To the reader: each result here is what a machine-learned model estimates the named functional would give, not a calculation or measurement. Some random noise has been added.

We consider an extra tungsten atom between lattice sites at an interface site in the niobium-germanium/silicon (001) stack (remark: an idealized interface), for which the surrogate r²SCAN interface segregation energy is -2.9 eV.
The surrogate r²SCAN number for the dopant segregation energy of the Ti_i defect at an interface site in the a-Sc0.8Y0.2O1.5/silicon (001) stack (remark: an idealized interface; a learned potential made the glass) is -0.36 eV.
Surrogate r²SCAN predicts the solute segregation energy (energy with the dopant at its preferred interface site less that with it in the semiconductor) for aluminum at an interstitial site at the boundary between germanium (001) and a film of CaGe (remark: an idealized interface) to be about -1.5 eV.
Surrogate r²SCAN | sulfur at an interstitial site at an interface site in the Hf4CuSi4/silicon (110) stack (remark: an idealized interface) | bulk-to-interface transfer energy (dopant energy at the best interface site minus that in the semiconductor) | -3.07 eV
The surrogate r²SCAN functional places the segregation energy for one cobalt atom in an interstitial position at the interface of silicon (001) with an overlayer of BaGe6 (remark: an idealized interface) at -1.31 eV.
As for the magnesium/silicon (001) heterointerface hosting one gold atom in an interstitial position (remark: an idealized interface), the interface segregation energy (referenced to the dopant inside the semiconductor, negative if the best interface site attracts it) with surrogate r²SCAN comes out at about -2.59 eV.
In the surrogate r²SCAN description of aluminum on the Ge sublattice at the interface of strontium monosilicide on germanium (001) (remark: an idealized interface), the interfacial dopant segregation energy is -0.7 eV.
The short answer is that the surrogate r²SCAN segregation energy per dopant atom for the N_i defect at the interface of La3Sn7 on SiGe (001) (remark: an idealized interface) is about -2.52 eV.
For an extra scandium atom between lattice sites at the interface that silicon (111) forms with rhenium (remark: an idealized interface), the solute segregation energy (energy with the dopant at its preferred interface site less that with it in the semiconductor) expected from surrogate r²SCAN is -1.4 eV.
With the surrogate r²SCAN functional, the best-site segregation energy (interface minus semiconductor interior) for the Y5Ge3 (Mn5Si3 type)/germanium (111) interface with arsenic occupying one Ge site (remark: an idealized interface) works out to -1.7 eV.
For a system consisting of the Zr3Si2/germanium (110) interface with a single copper interstitial (remark: an idealized interface), the surrogate r²SCAN interface segregation energy (referenced to the dopant inside the semiconductor, negative if the best interface site attracts it) is about -1.4 eV.
If surrogate r²SCAN is used for a substitutional selenium atom at the a-Ho0.7Si0.3O1.41N0.16/germanium (001) interface (remark: an idealized interface; a learned potential made the glass), the resulting segregation energy (dopant energy at the best interface site minus that inside the semiconductor) is -1.1 eV.
In the surrogate r²SCAN description of an interface between HfGa3 and silicon (110) containing an interstitial palladium atom (remark: an idealized interface), the interfacial segregation energy (energy at the preferred interface site, taking the semiconductor interior as zero) is -1.9 eV.
When bismuth substituting for Si at the buried interface of HfGe-covered SiGe (001) (remark: an idealized interface) is treated with surrogate r²SCAN, the segregation energy (energy change on moving the dopant from inside the semiconductor to its most stable interface site) is -0.6 eV.
Here the segregation energy (dopant energy at the best interface site minus that inside the semiconductor) for the BeAu/silicon (001) heterointerface hosting the vanadium interstitial (remark: an idealized interface) is given by surrogate r²SCAN as -1.4 eV.
Modelling an interface between ytterbium (fcc) and silicon (001) containing a single magnesium atom replacing Si (remark: an idealized interface) with surrogate r²SCAN, one finds that the interfacial segregation energy (energy at the preferred interface site, taking the semiconductor interior as zero) is -3.17 eV.
